Crystal & Symmetry & Method & Result \\
\hline
C2Hf2Ni & C2/c, #15 & ML-r²SCAN & visible light transmittance of a 10 nm film 32.9 % \\
CsZr2(PO4)3 & R-3c & ML-r2SCAN shifted to the HSE06 gap & n(0) 1.68 \\
YAl3H & Pm-3m & ML-r²SCAN & net magnetic moment μ 0.000 μ_B/atom \\
Au2InNiO6 & C2/c, #15 & ML-r2SCAN+U & magnon band width 21.4 meV \\